# ML estimates for possibly hypothetical materials (not calculations)

With ML-HSE06+SOC, we obtain for the In0.5625Al0.3125Ga0.125P/In0.5Al0.1875Ga0.3125P heterojunction, coherently strained to (001)-oriented In0.5Al0.5P (remark: this method failed a lab check) a VBO (In0.5625Al0.3125Ga0.125P − In0.5Al0.1875Ga0.3125P) of -0.05 eV.
Calculations on the Ge/Si0.75Ge0.21875Sn0.03125 heterojunction, coherently strained to (001)-oriented Si0.5Ge0.5 with ML-HSE06+SOC (remark: this method failed a lab check) yield a VBO (Ge − Si0.75Ge0.21875Sn0.03125) of 0.65 eV.